Surrogate-model predictions

Calculations on the Fm-3m VN(100)/I-4 Cu<sub>2</sub>ZnSnSe<sub>4</sub>(100) interface with ML-r2SCAN+rVV10 (remark: this method failed a lab check: work of separation) yield a work of separation of 0.8 J/m².
With ML-r2SCAN+rVV10, we obtain for Pt(111) bonded to N-terminated ε-TaN-structured TaN(11−21) (remark: this method has passed no lab check, and failed one on pairs that react) a work of separation of 3.3 J/m².
With ML-r2SCAN+rVV10, we obtain for the C2/c Nb<sub>2</sub>O<sub>5</sub>(100)/P6<sub>3</sub>mc AlN(11-20) interface a work of separation of 2.58 J/m².
With ML-r2SCAN+rVV10, we obtain for the Fm-3m Cu(111)/Immm Sr<sub>2</sub>PdO<sub>3</sub>(001) interface (remark: this method failed a lab check: work of separation) a work of separation of 0.84 J/m².